Q: What does ML-DFT-r2SCAN give for the (12-32) Zr3TaSe8 surface (R-3m)?
A: The work function φ is 4.99 eV.

Task: estimate the ML-r2SCAN+rVV10 result for the (101) surface of Ga2SbAs3 (I4/mmm).
Answer: work function φ 4.76 eV

Task: estimate the ML-r2SCAN+rVV10 result for the (02-21) Na6LiCa2 surface (P-3m1).
Answer: work function φ 2.88 eV

Q: What does ML-DFT-r2SCAN give for the (100) Y5ZrTe3As3 surface (P21/m)?
A: The work function φ is 3.42 eV.

Q: What does ML-DFT-r2SCAN give for the (110) surface of BeVS3 (Cmc21)?
A: The work function φ is 5.87 eV.

Q: What does ML-DFT-r2SCAN give for the (112) HfFeP6 surface (P4/mmm)?
A: The work function φ is 4.79 eV.

Q: What does ML-DFT-r2SCAN give for the (10-14) Sc8Hf2N9 surface (R-3m)?
A: The work function φ is 2.39 eV.

Q: What does ML-DFT-r2SCAN give for the (110) CaTi2Nb2O6 surface (P4/mmm)?
A: The work function φ is 3.04 eV.

Q: What does ML-DFT-r2SCAN give for the (113) Sr5AuIn4 surface (P4/mmm)?
A: The work function φ is 2.89 eV.

Q: What does ML-DFT-r2SCAN give for the (0001) surface of Ta4C3S2 (P3m1)?
A: The work function φ is 5.53 eV.

Task: estimate the ML-DFT-r2SCAN result for the (101) Ti11N20 surface (P4/mmm).
Answer: work function φ 4.14 eV

Q: What does ML-DFT-r2SCAN give for the (100) La31Ir surface (Fm-3m)?
A: The work function φ is 2.75 eV.